Surrogate-model predictions

compound; space group; system; method; remark; result
zincblende boron nitride; -; lithium interstitial complexed with silicon replacing boron; ML-predicted DFT-HSE06; -; pairing energy ((Si_B–Li_i)^{0} from Si_B^{+1} + Li_i^{-1}, > 0 is attractive) 2.55 eV
monoclinic aluminum(III) oxide; C2/m; antimony hopping between interstitial positions, θ-phase, q=+1; ML-DFT-r2SCAN; -; migration barrier 0.61 eV
wurtzite GaN; P63mc; Cd on Ga's site next to Re on Ga's site; surrogate DFT-HSE06; shallow levels aren't counted; (-1/0) charge transition level above the VBM 2.98 eV
zincblende Si0.5Ge0.5; F-43m; ruthenium replacing silicon complexed with boron replacing silicon, long-range-ordered alloy; surrogate DFT-HSE06; -; pairing energy ((B_Si–Ru_Si)^{-1} from B_Si^{-1} + Ru_Si^{0}, > 0 is attractive) 0.06 eV
cubic Sc2O3; Ia-3; K on Sc's site next to Zr on Sc's site; ML-DFT-HSE06; -; pairing energy ((K_Sc–Zr_Sc)^{+2} from K_Sc^{+1} + Zr_Sc^{+1}, > 0 is attractive) -0.01 eV
cubic tantalum(IV) carbide; Fm-3m; migration of the Te_Ta–V_Ta pair, rock-salt; ML-DFT-r2SCAN; -; migration barrier 4.91 eV
α-quartz SiO2; P3221; Ga on O's site next to interstitial Fe; estimated DFT-HSE06; shallow levels aren't counted; (-1/0) charge transition level below the CBM 1.88 eV
tetragonal tin(II) oxide; P4/nmm; carbon hopping between interstitial positions, tetragonal, q=0; surrogate DFT-r2SCAN; -; migration barrier 1.2 eV
diamond cubic Si; Fd-3m; P on Si's site next to interstitial Fe; surrogate DFT-HSE06; -; pairing energy (neutral pair from neutral constituents, > 0 is attractive) 0.01 eV
cubic cadmium(II) telluride; F-43m; silicon hopping between interstitial positions, zinc-blende, q=0; ML-estimated DFT-r2SCAN; -; migration barrier 0.54 eV
beta-carborundum; -; tellurium replacing carbon complexed with gold replacing silicon; surrogate DFT-HSE06; -; pairing energy ((Au_Si–Te_C)^{0} from Au_Si^{-2} + Te_C^{+2}, > 0 is attractive) 2.69 eV
tetragonal titanium(IV) oxide; P4_2/mnm; tungsten hopping between interstitial positions, rutile, q=+3; ML-predicted DFT-r2SCAN; -; migration barrier 1.97 eV
zincblende zinc monoselenide; F-43m; fluorine interstitial complexed with magnesium replacing zinc; surrogate DFT-HSE06; shallow levels aren't counted; (0/+1) charge transition level above the VBM 0.11 eV
beta-Si3N4; P63/m; Sr on Si's site next to Ta on Si's site; ML-estimated DFT-HSE06; -; pairing energy ((Sr_Si–Ta_Si)^{+1} from Sr_Si^{0} + Ta_Si^{+1}, > 0 is attractive) 0.86 eV
monoclinic indium gallium zinc oxide; P2/m; gallium vacancy complexed with zirconium replacing zinc, long-range-ordered alloy; surrogate DFT-HSE06; shallow levels aren't counted; (0/+2) charge transition level above the VBM 0.95 eV
bixbyite In2O3; Ia-3; Al on In's site next to Cd on In's site; ML-estimated DFT-HSE06; shallow levels aren't counted; (-1/0) charge transition level above the VBM 0.99 eV